These calculated values have been blurred a little, so none is exact.

As for a Σ17(410) grain boundary in Mo with S at interstitial site 1 and O at interstitial site 2, the E_seg per defect with approximate LDA (VASP, on a learned potential's structure) comes out at about -2.20 eV.
Our approximate r²SCAN estimate of the E_seg per defect for the Σ13(510) boundary of Cu with C segregated to both interstitial position 1 and the spacious substitutional site is -1.22 eV.
In the case of a (11-22) grain boundary in ruthenium with oxygen occupying interstitial position 1, the E_seg per defect from approximate r2SCAN (Ansatz, on a learned potential's structure, mesh ang: 32) is about -0.04 eV.
Entry for a Σ5(310) grain boundary in Mo with S in hole 3: approximate LDA (Quantum ESPRESSO, on a learned potential's structure) E_seg per defect = -2.7 eV.
Within approximate LDA (VASP, on a learned potential's structure, mesh ang: 32), the E_seg per defect for the 2× supercell of a Σ27(115) Cu GB with S_Cu at the large-volume site comes to about -0.35 eV.
The approximate r2SCAN (Ansatz, relaxing) E_seg per defect for a Σ27(115) grain boundary in Cu, second form, with S in hole 3 is -0.8 eV.
We consider a Σ19(331) grain boundary in Co with substitutional B at the loose site, for which the approximate r²SCAN E_seg per defect is about -0.64 eV.
Evaluating the E_seg per defect for a (10-13) ruthenium grain boundary decorated with an interstitial C atom in void 1 and a substitutional S atom on the dilated lattice site with approximate r2SCAN (Ansatz, on a learned potential's structure, coarse mesh) gives -0.9 eV.
Here the E_seg per defect for the Cu Σ5(210) GB (structure 2) co-doped with C (interstitial site 2) and O (loose substitutional site) is given by approximate r²SCAN as -0.73 eV.
The short answer is that the approximate r²SCAN E_seg per defect for an Ir Σ3(112) grain boundary with B at interstitial site 1 (2-fold supercell) is -1.58 eV.
Approximate r²SCAN | a (10-13) grain boundary in Ru with its roomy atom taken out | E_seg per defect | -0.09 eV
Checked the approximate r2SCAN (VASP, on a learned potential's structure, cutoff ev: 450, mesh ang: 32, semicore: True) E_seg per defect for a (10-12) grain boundary in ruthenium with oxygen occupying interstitial position 1 and got -1.86 eV.
When a Σ9(114) grain boundary in Cu with S for its roomy atom is treated with approximate HSE06 (Ansatz, on a learned potential's structure, coarse mesh), the E_seg per defect is 0.23 eV.
The approximate r2SCAN (Ansatz, on a learned potential's structure, mesh ang: 32) value of the E_seg per defect for a Σ13(320) grain boundary in Mo, second form, with C in hole 1 is -2.28 eV.
This section concerns a Σ9(221) grain boundary in Ir with Cl for its roomy atom and Cl for its tight atom, whose E_seg per defect in approximate r²SCAN is about -3.39 eV.
With approximate r2SCAN (Ansatz, on a learned potential's structure, coarse mesh), the E_seg per defect for a (10-12) grain boundary in ruthenium with oxygen occupying interstitial position 1 is about -2.20 eV.
